{"formula": "CN2S2Cl2", "sg": "P21/m", "case": "(001) surface", "xc": "ML-r2SCAN+rVV10", "surface energy [J m-2]": 0.14}
{"formula": "YbPb", "sg": "P4/mmm", "case": "(001) surface", "xc": "ML-r2SCAN meta-GGA", "surface energy [J m-2]": 1.02}
{"formula": "In3AsTe3", "sg": "R3m", "case": "(11-23) surface", "xc": "ML-r2SCAN+rVV10", "surface energy [J m-2]": 0.50}
{"formula": "CAs2", "sg": "P63/mmc", "case": "(20-25) surface", "xc": "ML-DFT (PBEsol)", "surface energy [J m-2]": 0.27}
{"formula": "MnTc2Sn", "sg": "Fm-3m", "case": "(110) surface", "xc": "ML-r2SCAN+rVV10", "surface energy [J m-2]": 2.10}
{"formula": "RbCaAs", "sg": "P4/nmm", "case": "(201) surface", "xc": "ML-r2SCAN meta-GGA", "surface energy [J m-2]": 0.42}
{"formula": "Ba5Al2Se8", "sg": "Cmce", "case": "(101) surface", "xc": "ML-r2SCAN+rVV10", "surface energy [J m-2]": 0.58}
{"formula": "Rh2InAg3", "sg": "P63/mmc", "case": "(10-11) surface", "xc": "ML-r2SCAN meta-GGA", "surface energy [J m-2]": 1.27}
{"formula": "BaGe3O4", "sg": "P-62c", "case": "(21-30) surface", "xc": "ML-r2SCAN meta-GGA", "surface energy [J m-2]": 0.43}
{"formula": "La2Pd4ZnAl3", "sg": "P-4m2", "case": "(113) surface", "xc": "ML-r2SCAN meta-GGA", "surface energy [J m-2]": 1.21}
{"formula": "Sm2NiAg", "sg": "Fm-3m", "case": "(331) surface", "xc": "ML-r2SCAN meta-GGA", "surface energy [J m-2]": 1.00}
{"formula": "CuSbTe", "sg": "Pnma", "case": "(100) surface", "xc": "ML-r2SCAN+rVV10", "surface energy [J m-2]": 0.45}
{"formula": "HgCd3Ga2P2S4", "sg": "P1", "case": "(100) surface", "xc": "ML-r2SCAN meta-GGA", "surface energy [J m-2]": 0.48}
{"formula": "ZrW2O7", "sg": "P-1", "case": "(010) surface", "xc": "ML-r2SCAN meta-GGA", "surface energy [J m-2]": 1.03}
{"formula": "Ca4Au3Sb", "sg": "Im-3m", "case": "(411) surface", "xc": "ML-r2SCAN+rVV10", "surface energy [J m-2]": 0.87}
{"formula": "SiAs4C3Br4", "sg": "F-43m", "case": "(111) surface", "xc": "ML-r2SCAN+rVV10", "surface energy [J m-2]": 0.23}
{"formula": "Cs2ZnS2", "sg": "Ibam", "case": "(101) surface", "xc": "ML-r2SCAN meta-GGA", "surface energy [J m-2]": 0.24}
{"formula": "Ac6P5F", "sg": "C2/m", "case": "(001) surface", "xc": "ML-r2SCAN+rVV10", "surface energy [J m-2]": 0.99}
{"formula": "CaMg8Hg3Zn4Te16", "sg": "I-4m2", "case": "(001) surface", "xc": "ML-r2SCAN meta-GGA", "surface energy [J m-2]": 0.34}
{"formula": "Ca2Pt3As", "sg": "R-3m", "case": "(01-15) surface", "xc": "ML-r2SCAN meta-GGA", "surface energy [J m-2]": 0.90}
{"formula": "Dy2AlSn", "sg": "Amm2", "case": "(111) surface", "xc": "ML-r2SCAN meta-GGA", "surface energy [J m-2]": 1.06}
{"formula": "CrIrTe4", "sg": "C2/m", "case": "(001) surface", "xc": "ML-r2SCAN meta-GGA", "surface energy [J m-2]": 0.20}
{"formula": "Sr3LaMn2W2O12", "sg": "P1", "case": "(01-1) surface", "xc": "ML-r2SCAN+U", "surface energy [J m-2]": 1.08}
{"formula": "HfTaPt6", "sg": "P63/mmc", "case": "(10-18) surface", "xc": "ML-r2SCAN meta-GGA", "surface energy [J m-2]": 2.17}
{"formula": "Cs4CrSe4", "sg": "P42/nmc", "case": "(201) surface", "xc": "ML-r2SCAN meta-GGA", "surface energy [J m-2]": 0.17}
{"formula": "SrO", "sg": "I41md", "case": "(116) surface", "xc": "ML-r2SCAN meta-GGA", "surface energy [J m-2]": 0.75}
{"formula": "BaCaGe", "sg": "P4/nmm", "case": "(101) surface", "xc": "ML-r2SCAN meta-GGA", "surface energy [J m-2]": 0.57}
{"formula": "InGa2AlS6", "sg": "C2/c", "case": "(11-1) surface", "xc": "ML-r2SCAN meta-GGA", "surface energy [J m-2]": 0.36}
{"formula": "MgCo2As2", "sg": "I4/mmm", "case": "(101) surface", "xc": "ML-r2SCAN meta-GGA", "surface energy [J m-2]": 0.85}
{"formula": "Mg12Cr3NiSn4", "sg": "Cmcm", "case": "(010) surface", "xc": "ML-DFT (PBEsol)", "surface energy [J m-2]": 0.83}
{"formula": "Th5PtSiSb3", "sg": "R-3m", "case": "(11-20) surface", "xc": "ML-r2SCAN+rVV10", "surface energy [J m-2]": 1.25}
{"formula": "Sc2Si", "sg": "Pnma", "case": "(001) surface", "xc": "ML-DFT (PBEsol)", "surface energy [J m-2]": 1.51}